Surrogate-model predictions

surrogate HSE06 gives Re_Be bound to a nearest-neighbour Be vacancy in charge state -3 in BeO [P63mc] (wurtzite) a migration enthalpy of 2.56 eV.